Neural-network predictions for known or invented materials.

Compound, Symmetry, Method, Remark, Result
Nb3Se2, No. 39, ML-r2SCAN+rVV10, -, G 56 GPa
Gd4O5, No. 14, ML-HSE06 hybrid DFT, -, predicted energy gap 1.0 eV
"SiTaTiON glass (15.69 at.% Si, 15.37 at.% Ta, 0.96 at.% Ti, 60.5 at.% O and 7.48 at.% N)", -, ML-r2SCAN meta-GGA, a learned potential made the glass, predicted energy gap including band tails 3.0 eV
CoMn3Ti2, No. 166, ML-DFT (PBEsol), -, intrinsic resistivity at 300 K 44 uOhm cm